Estimates for ideal, clean interfaces

* TiAl(110) on a NaHoS2(0001) substrate: ML-r²SCAN+rVV10 (remark: this method failed a lab check: work of separation) work of separation 0.71 J m⁻²
* CuNbO3(021) on a CaMgC2O6(10-14) substrate: ML-r²SCAN+rVV10 work of separation 0.72 J m⁻²
* Pm-3m Ni3Ge(100) on P63/mcm Ti5Si3(10-10): ML-r²SCAN+rVV10 work of separation 5.71 J m⁻²
* SrSe(100) on a NaScO2(10-14) substrate: ML-r²SCAN+rVV10 work of separation 0.51 J m⁻²
* P63/mmc TaS2(0001) on P4/mmm PdHg(110): ML-r²SCAN+rVV10 work of separation 1 J m⁻²
* Rh(100) on a BeTe(100) substrate: ML-r²SCAN+rVV10 (remark: this method failed a lab check: work of separation) work of separation 2.61 J m⁻²
* FePt(100) on a NdZn(110) substrate: ML-r²SCAN+rVV10 work of separation 3.59 J m⁻²
* V3B2(100) on a cubic TaN(100) substrate: ML-r²SCAN+rVV10 work of separation 4.93 J m⁻²
* Pm-3n Nb3Au(100) on Pnna GeAsSe(001): ML-r²SCAN+rVV10 (remark: this method failed a lab check: work of separation) work of separation 2.61 J m⁻²
* Pm-3m HoMg(100) on R3m MoS2(0001): ML-r²SCAN+rVV10 (remark: this method failed a lab check: work of separation) work of separation 1.83 J m⁻²
* Fm-3m Pt(110) on Fm-3m SrS(100): ML-r²SCAN+rVV10 (remark: this method failed a lab check: work of separation) work of separation 1.66 J m⁻²
* P4/mbm V3B2(100) on Fm-3m Pt(111): ML-r²SCAN+rVV10 work of separation 5.65 J m⁻²
* Hf5Te4(110) on a rhombohedral InSe(0001) substrate: ML-r²SCAN+rVV10 (remark: this method failed a lab check: work of separation) work of separation 0.51 J m⁻²
* TiAl(101) on Pd2Si(10−11) (Fe2P structure): ML-r²SCAN+rVV10 (remark: this method has passed no lab check, and failed one on pairs that react) work of separation 3.2 J m⁻²
* P42/mnm V8N(100) on R-3m Bi4Te3(10-14): ML-r²SCAN+rVV10 (remark: this method failed a lab check: work of separation) work of separation 2.81 J m⁻²
* Ni(100) on a CaPtF6(01-12) substrate: ML-r²SCAN+rVV10 (remark: this method failed a lab check: work of separation) work of separation 1.03 J m⁻²